compound	space group	theory	v_F,rms [×10⁵ m/s]
tetragonal Sr2CRu3Si4	#115	ML-r²SCAN	4.37
monoclinic Pt8Mn2Ta	#12	ML-r²SCAN	2.14
tetragonal W4VO12	#111	ML-r2SCAN+U	4.84
CaPtIn9	P63/mmc	ML-r²SCAN	7.36
trigonal Ga2Cu2BaIn	#156	ML-r²SCAN	7.34
tetragonal Eu2CdAsBr3	#123	ML-r2SCAN+rVV10	1.87
tetragonal Hf5ScSi4	#83	ML-r²SCAN	3.08
monoclinic Bi2Re	#12	ML-r²SCAN	4.67